Ga1 Na1 S2 (I-42d), V_{Ga}^0, Ga-rich chemical potentials by ML-r²SCAN => formation energy E_f 4.95 eV
amorphous SiO2/HfO2 with an oxide layer of 50% Ca and 50% P by ML-r²SCAN (remark: a learned potential made the glass; this method failed a lab check; the HfO2 is largely crystalline) => Vth shift -0.561 V
(0001)-oriented Ge1 Ni1 Zn4 surface (P-3m1) by ML-r²SCAN => Cl adsorption energy (r2SCAN) -0.97 eV
amorphous Y52Sr36As12 oxide by ML-r²SCAN (remark: a learned potential made the glass) => energy of formation per atom -3.20 eV/atom
Cl1 Na3 O4 W1 (P4/nmm) by ML-r²SCAN (remark: without LO-TO splitting) => maximum zone-center phonon frequency (no LO-TO splitting) 953 cm^-1
a-Ti29.3Te4O66.7 by ML-r2SCAN+rVV10 (remark: a learned potential made the glass) => tensile modulus 106 GPa
Cd3 Cu2 Ni1 S12 Si3 Tl3 (Pc) by ML-r²SCAN => ε(0) 14.6
Bi2W2O9 (P-1), interstitial W by ML-HSE (remark: further charges may be stable) => transition level ε(1+/0) measured from the VBM 3.37 eV
KTa0.5Nb0.5O3/KNbO3 on PrScO3(001) by an ML model of a dielectric-dependent hybrid + SOC (remark: this method failed a lab check) => valence band offset (first layer relative to the second layer) -0.09 eV
RbCoHfS4 (Imma) by ML-r²SCAN => average electron effective mass 0.82 mₑ
Cd1 Co1 O6 Pu1 (P-31c) by ML-HSE => estimated bandgap 2.54 eV
β-(Al0.25Ga0.75)2O3/β-Al0.75In0.5Ga0.75O3, (−201) orientation, at the in-plane lattice constant of β-Al1.25In0.25Ga0.5O3 by an ML model of a dielectric-dependent hybrid + SOC (remark: this method failed a lab check) => valence band offset (first layer relative to the second layer) -0.37 eV
(201)-oriented O5 Ta4 surface (P4_2/nmc) by ML-r²SCAN => surface energy σ 1.83 J m⁻²
amorphous Si54B21Mg17Zr8 oxide by ML-r²SCAN (remark: a learned potential made the glass) => low-frequency dielectric constant 5.56
BaMgO2 (Cmcm), Sr on Mg's site by ML-r2SCAN with HSE06 band edges (remark: further charges may be stable) => transition level ε(0/1-) measured from the VBM 4.77 eV
(22-1)-oriented La2 O1 Sn1 surface (C2/c) by ML-r²SCAN => E_vac − EF 3.02 eV